Rough figures, taken from calculations and perturbed at random

zinc-blende GaAs, Be_Ga-H_i pair | approximate HSE06 | equilibrium binding energy at mid-gap: 0.52 eV
anatase TiO2 in I41/amd, nearest-neighbor pair of Y substituting for Ti and Y in place of one Ti atom | approximate HSE06 | binding energy when E_F lies at the conduction band's bottom: -0.12 eV
corundum (Al2O3), chlorine in place of one oxygen atom next to a Zn_Al substitution | approximate HSE06 | stabilization energy of the pair in Cl_O(+1) + Zn_Al(-1) → Cl_O–Zn_Al(0): 0.57 eV
wurtzite AlN in P63mc, complex of a Be_Al substitution and magnesium replacing an aluminum atom | approximate HSE06 | binding energy (attraction positive) for Be_Al(0) + Mg_Al(0) → Be_Al–Mg_Al(0): 0.44 eV
zinc-blende AlAs, single Al vacancy directly beside a single As vacancy | approximate HSE06 (remark: v_Al can rearrange into a lower defect) | stabilization energy of the pair in v_Al(-3) + v_As(+1) → v_Al–v_As(-2): 2.5 eV
monoclinic HfO2, Ti_Hf-N_i pair | approximate HSE06 (remark: Ti_Hf–N_i(+5) may not be converged; Ti_Hf–N_i can rearrange into a lower defect; N_i can rearrange into a lower defect) | binding energy (positive if they attract) (Ti_Hf(+1) + N_i(+3) + h⁺ → Ti_Hf–N_i(+5)): 1.28 eV
diamond cubic Si, first-neighbour pair formed by an interstitial F atom and C occupying one Si site | approximate HSE06 | charge-neutral pair binding energy: 0.21 eV
zinc-blende ZnS, Ag on Zn's site next to a vacancy of Zn | approximate HSE06 (remark: Ag_Zn–v_Zn can rearrange into a lower defect) | binding energy associated with Ag_Zn(-1) + v_Zn(-2) → Ag_Zn–v_Zn(-3): -0.62 eV